These calculated values have been blurred a little, so none is exact

According to approximate r2SCAN meta-GGA, Alᵢ migration in zinc-blende GaSb (q=+1) has a migration barrier (in all three dimensions) of 1.99 eV. At the approximate r2SCAN meta-GGA level, Ptᵢ migration in wurtzite GaN (q=0) shows a migration barrier (within the (0 0 1) plane) of 0.91 eV. At the approximate HSE06 hybrid DFT level, Liᵢ migration in tetragonal SrTiO₃ (q=+1) shows a migration barrier (in all three dimensions) of 0.83 eV. According to approximate r2SCAN meta-GGA, Snᵢ migration in zinc-blende BAs (q=+2) (remark: r2SCAN's barrier changed by +1.13 eV from the smaller supercell to the larger, so it may not be converged in the cell's size; In r2SCAN the search met a form with two or more host atoms on other elements' sites, 2.9 eV under the path's top) has a migration barrier (in all three dimensions) of 3.59 eV. At the approximate r2SCAN meta-GGA level, interstitial vanadium diffusion in θ-Al₂O₃ (q=+3, unpaired electrons: 2) shows a migration barrier (along [0 1 0]) of 0.62 eV. At the approximate r2SCAN meta-GGA level, the S–vacancy pair moving on the O sublattice in tetragonal SnO (q=+2) shows a migration barrier (within the (0 0 1) plane) of 0.61 eV. According to approximate r2SCAN meta-GGA, the B–vacancy pair moving on the C sublattice in diamond-cubic C (q=-2, unpaired electrons: 1) has a migration barrier (in all three dimensions) of 3.34 eV. According to approximate HSE06 hybrid DFT, Nᵢ migration in zircon-type HfSiO₄ (q=+3) has a migration barrier (in all three dimensions) of 2.21 eV. At the approximate r2SCAN meta-GGA level, Znᵢ migration in 4H-SiC (q=0) shows a migration barrier (within the (0 0 1) plane) of 0.64 eV. At the approximate HSE06 hybrid DFT level, Co migration by the interstitial mechanism in HfO2 (P21/c) (monoclinic, charge 0, unpaired electrons: 1) shows a migration barrier (within the (1 0 0) plane) of 2.4 eV. According to approximate r2SCAN meta-GGA, the Ge–vacancy pair moving on the Ta sublattice in bcc Ta has a migration barrier (in all three dimensions) of 0.54 eV. At the approximate r2SCAN meta-GGA level, Brᵢ migration in bulk 2H-MoS₂ (q=+1) (remark: The test that the top is a first-order saddle didn't settle) shows a migration barrier (within the (0 0 1) plane) of 0.61 eV.